Formula & Functional & Remark & Estimated optical band gap (Tauc) [eV] \\
\hline
amorphous 58.8Al$_2$O$_3$-31.9ZnO-9.2P$_2$O$_5$ (mol%) & ML-r2SCAN with HSE06's shift & a learned potential made the glass; this method failed a lab check & 4.83 \\
amorphous 83TeO$_2$-17ZnO (mol%) & ML-r2SCAN with HSE06's shift & a learned potential made the glass; this method failed a lab check & 3.64 \\
a-As$_{19}$Sb$_9$S$_{64}$Te$_8$ & ML-r2SCAN with HSE06's shift & a learned potential made the glass; this method failed a lab check & 1.62 \\
amorphous Ga48Zr31La21 oxide & ML-r2SCAN with HSE06's shift & a learned potential made the glass; this method failed a lab check & 4.97 \\